Predictions of a model fitted to DFT for possibly hypothetical materials

Formula, Symmetry, System, Theory, Remark, Result
Zr₂ThFr₆As₆, "Ibam, orthorhombic", -, ML-DFT-r2SCAN, -, bulk modulus 19.1 GPa
Mo₄GaTe₄S₄, "F-43m, cubic", -, ML-DFT-r2SCAN, -, formation energy per atom -0.64 eV atom⁻¹
KTcO₄·H₂O, "C2/c, monoclinic", -, ML-DFT-HSE06, -, electronic dielectric constant 2.59
La₂Se₃, "Fddd, orthorhombic", point defect Ti_La, ML-DD-RSH-CAM, further charges may be stable, (-1/0) acceptor level above the valence band 1.93 eV